{"formula": "ZrTeS glass (atomic ratio Zr:Te:S = 57:25:18)", "xc": "ML-r²SCAN+rVV10", "remark": "a learned potential made the glass", "density [g/cm³]": 6.18}
{"formula": "amorphous Sb68Al17K15 oxynitride with 62% N", "xc": "ML-r²SCAN+rVV10", "remark": "a learned potential made the glass", "density [g/cm³]": 5.03}
{"formula": "NiMoSi glass (atomic ratio Ni:Mo:Si = 42:7:51)", "xc": "ML-r2SCAN meta-GGA", "remark": "a learned potential made the glass", "density [g/cm³]": 6.16}
{"formula": "amorphous Fe57B13Co30", "xc": "ML-r2SCAN meta-GGA", "remark": "a learned potential made the glass", "density [g/cm³]": 7.81}
{"formula": "amorphous W52Si28N20 oxide", "xc": "ML-r²SCAN+rVV10", "remark": "a learned potential made the glass", "density [g/cm³]": 4.48}
{"formula": "glassy CuTiLa (atomic ratio Cu:Ti:La = 67:30:3)", "xc": "ML-r2SCAN meta-GGA", "remark": "a learned potential made the glass", "density [g/cm³]": 7.24}
{"formula": "amorphous Ge14Sn5Te81", "xc": "ML-r²SCAN+rVV10", "remark": "a learned potential made the glass", "density [g/cm³]": 5.62}
{"formula": "Al27.2Sc12.8O60 glass", "xc": "ML-r²SCAN+rVV10", "remark": "a learned potential made the glass", "density [g/cm³]": 3.36}
{"formula": "amorphous Ge18Te50S32", "xc": "ML-r²SCAN+rVV10", "remark": "a learned potential made the glass", "density [g/cm³]": 4.48}
{"formula": "Ta–Pb–O glass (21.2 at.% Ta, 13 at.% Pb and 65.9 at.% O)", "xc": "ML-r²SCAN+rVV10", "remark": "a learned potential made the glass", "density [g/cm³]": 7.99}
{"formula": "TaInAsTe glass (atomic ratio Ta:In:As:Te = 38:4:28:30)", "xc": "ML-r²SCAN+rVV10", "remark": "a learned potential made the glass", "density [g/cm³]": 8.98}
{"formula": "amorphous Si94P4B2", "xc": "ML-r2SCAN meta-GGA", "remark": "a learned potential made the glass", "density [g/cm³]": 3.72}
{"formula": "amorphous C70Ti30 oxide", "xc": "ML-r²SCAN+rVV10", "remark": "a learned potential made the glass", "density [g/cm³]": 3.08}
{"formula": "Al–B–Si–Zr–O glass (17.7 at.% Al, 7.9 at.% B, 7.1 at.% Si, 4.9 at.% Zr and 62.4 at.% O)", "xc": "ML-r²SCAN+rVV10", "remark": "a learned potential made the glass", "density [g/cm³]": 3.06}
{"formula": "amorphous Ta88S12 oxide", "xc": "ML-r²SCAN+rVV10", "remark": "a learned potential made the glass", "density [g/cm³]": 6.83}
{"formula": "amorphous Mo85Zn15 oxide", "xc": "ML-r²SCAN+rVV10", "remark": "a learned potential made the glass", "density [g/cm³]": 4.75}